Q: What does ML-r²SCAN give for Sr3Sn2Si2 [C2/m, no. 12]?
A: The reflectance at 633 nm is 41.6 %.

Task: estimate the ML-r²SCAN+rVV10 result for Na2VBi4SbO12 [Ima2].
Answer: energy of the next same-spin conduction band above the lowest conduction band 0.03 eV

Q: What does ML-r²SCAN give for Sr2HgSe3 [Pnma, no. 62]?
A: The ratio of bulk modulus to shear modulus is 1.89.

Task: estimate the ML-r²SCAN result for SrLaMg2Ge4 [R-3m, no. 166].
Answer: reflectance at 550 nm 44.1 %